A fitted model's guesses for possibly hypothetical materials (not simulated directly)

ML-DD-RSH-CAM run on SrZn2O2 [I41/amd], O vacancy (remark: further charges may be stable) finished: transition level above valence band (0/-1) = 3.3 eV
ML-HSE06 run on Zr3YF15 [P-1], F_i (remark: further charges may be stable) finished: transition level above valence band (0/-1) = 2.1 eV
ML-r2SCAN+rVV10 with HSE06 band edges run on Sr2TeSeO4 [P-1], Sb_O (remark: further charges may be stable) finished: transition level above valence band (0/-1) = 2.0 eV
ML-r2SCAN with HSE06 band edges run on La3ZnAlS7 [P63], N on S's site (remark: further charges may be stable) finished: transition level above valence band (0/-1) = 0.6 eV
ML-r2SCAN with HSE06 band edges run on Ti3HfO8 [P-1], La_Hf (remark: further charges may be stable) finished: transition level above valence band (0/-1) = 0.8 eV
ML-HSE06 run on boron carbide (B4C) [R-3m], Be_C (remark: further charges may be stable) finished: transition level above valence band (0/-1) = 1.8 eV
ML-HSE06 run on magnesium metagermanate (MgGeO3) [R-3], Al_Ge (remark: further charges may be stable) finished: transition level above valence band (0/-1) = 1.0 eV
ML-HSE06 run on TeSeO3 [C2/m], Sb_O (remark: further charges may be stable) finished: transition level above valence band (0/-1) = 1.7 eV
ML-HSE06 run on Bi7Nb3O18 [P1], Cr on Nb's site (remark: further charges may be stable) finished: transition level above valence band (0/-1) = 1.0 eV
ML-r2SCAN+rVV10 with HSE06 band edges run on Pr7CrNb8O32 [C2], B on O's site (remark: further charges may be stable; 4f levels left out) finished: transition level above valence band (0/-1) = 3.0 eV
ML-HSE06 run on thallium(III) fluoride (TlF3) [R-3c], F_i (remark: further charges may be stable) finished: transition level above valence band (0/-1) = 2.0 eV
ML-HSE06 run on AgBi2Se3Cl [P21/m], Sn on Bi's site (remark: further charges may be stable) finished: transition level above valence band (0/-1) = 0.3 eV